Machine-learning estimates for possibly hypothetical materials (not calculations).

C₁₁H₁₂N₂O (P2₁) by ML-r²SCAN+rVV10 => average electron effective mass 5.3 m₀
Ca3InN3 (P21/c) by ML-r²SCAN => average electron effective mass 0.28 m₀
C₁₈H₁₈O₄ (I-42m) by ML-r²SCAN => average electron effective mass 5.7 m₀
Ag₃TiF₇ (R3m) by ML-r²SCAN => average electron effective mass 0.67 m₀
Rb₃B₃S₁₀ (P-1) by ML-r²SCAN => average electron effective mass 2.8 m₀
LuSbSe4 (P-1) by ML-r²SCAN+rVV10 => average electron effective mass 0.50 m₀
MgNd₂BiO₆ (R3) by ML-r²SCAN => average electron effective mass 3.1 m₀
SrZn₃S₄ (I-42m) by ML-r²SCAN+rVV10 => average electron effective mass 0.242 m₀
C₅H₈Cl₂O₃ (P1) by ML-r²SCAN+rVV10 => average electron effective mass 5.5 m₀
Ca₂Mn₉O₁₃ (P4/mnc) by ML-HSE06 => average electron effective mass 1.34 m₀
SrGa₄O₇ (Pmn2₁) by ML-r²SCAN+U => average electron effective mass 0.37 m₀
AgIn₅Se₈ (P-42m) by ML-r²SCAN => average electron effective mass 0.136 m₀
LiRhF5 (C2/c) by ML-r²SCAN => average electron effective mass 15.2 m₀
Ga₄GeTe₅SeS₅ (P1) by ML-r²SCAN+rVV10, without spin-orbit coupling, over all directions => average electron effective mass 0.57 m₀
CsAsF6 (R-3) by ML-r²SCAN => average electron effective mass 0.87 m₀
Na₃InCoSb₄ (P-1) by ML-r²SCAN => average electron effective mass 0.88 m₀
C16H14Br2S2 (P1) by ML-r²SCAN+rVV10 => average electron effective mass 4.1 m₀
NaYBe₂H₈ (P-3) by ML-r²SCAN => average electron effective mass 1.37 m₀
Na3LiTe2O8 (P-1) by ML-r²SCAN+rVV10 => average electron effective mass 0.59 m₀
Rb2ClF6 (I4/mmm) by ML-r²SCAN => average electron effective mass 10.4 m₀
NiV₂F₁₂ (P-1) by ML-r²SCAN+U => average electron effective mass 21.0 m₀
Gd3SCl7 (P3m1) by ML-r²SCAN+rVV10 => average electron effective mass 18.2 m₀
LiCuU₂O₂Te₂ (P-4m2) by ML-r²SCAN => average electron effective mass 1.76 m₀
C₁₂H₁₁ClN₄O₄ (P-1) by ML-r²SCAN+rVV10 => average electron effective mass 9.0 m₀
Pr₂Hf₂Fe₂S₃O₆ (Cm) by ML-r²SCAN => average electron effective mass 6.1 m₀
K₃GdBr₃Cl₃ (R3) by ML-r²SCAN+rVV10 => average electron effective mass 47 m₀
C₁₆H₂₀Ni₂O₂ (P1) by ML-r²SCAN+rVV10 => average electron effective mass 7.6 m₀
Li4ZrCo4PtO11 (C2) by ML-r²SCAN+U => average electron effective mass 2.70 m₀
BaReF6 (R-3m) by ML-r²SCAN => average electron effective mass 17.6 m₀
P2O3 (P21) by ML-r²SCAN+rVV10 => average electron effective mass 1.32 m₀
Sr₆Zn₄As₅P₅ (Cm) by ML-r²SCAN+rVV10 => average electron effective mass 0.36 m₀
Cu₈Mn₇FeO₁₆ (P-1) by ML-r²SCAN+U => average electron effective mass 2.28 m₀